# Approximate values from a learned model for possibly hypothetical materials (not calculations)

We ran ML-r2SCAN with HSE06's shift on a-Ge–Se–S (10 at.% Ge, 38 at.% Se and 52 at.% S) (remark: a learned potential made the glass; this method failed a lab check) and found that its predicted Tauc gap is 1.97 eV.
When amorphous Ge37Hf27Se36 is calculated with ML-r2SCAN with HSE06's shift (remark: a learned potential made the glass; this method failed a lab check), the predicted Tauc gap is 1.59 eV.